LiBeP [P6_3mc] / ML-r²SCAN / G-modulus: 72 GPa
Hf3Zn3Se2 [P-62m] / ML-r²SCAN / G-modulus: 53 GPa
RbAg3TeSe [P-1] / ML-r²SCAN+rVV10 / G-modulus: 10.7 GPa
NiCu2Mg5 [I4/mmm] / ML-r²SCAN / G-modulus: 35.5 GPa